Cu$_3$MnP$_4$O$_{14}$ (P1) by ML-r²SCAN+U → elastic shear modulus 42.2 GPa
amorphous As17Ge16Se67 by ML-r²SCAN+D3 (remark: a learned potential made the glass) → estimated gap without tail states 1.79 eV
amorphous Se$_{57}$S$_{23}$As$_{20}$ by ML-r²SCAN+rVV10 (remark: a learned potential made the glass) → dens. 3.81 g/cc
Mo$_2$N(001) with a Nb(110) overlayer by ML-r²SCAN+rVV10 (remark: this method failed a lab check) → work of separation 4.25 J/m²
ZnInTe (P$\bar{4}$m2) by ML-r²SCAN+rVV10 → estimated bandgap energy 0.00 eV
BaLaFeWO6 (P1) by ML-r²SCAN+U and HSE06 → static relative permittivity 26.3
R3c BiAlO3(11-20) on F-43m BN(110) by ML-r²SCAN+rVV10 with HSE06 band edges → VBO (BiAlO$_3$ − BN) -1.18 eV
Hg$_{0.1875}$Zn$_{0.5}$Mg$_{0.3125}$S$_{0.25}$Te$_{0.75}$/GaSb heterojunction, strained to Zn$_{0.625}$Cd$_{0.375}$Te (001) by ML-HSE06+SOC (remark: this method failed a lab check) → VBO (Hg$_{0.1875}$Zn$_{0.5}$Mg$_{0.3125}$S$_{0.25}$Te$_{0.75}$ − GaSb) -0.92 eV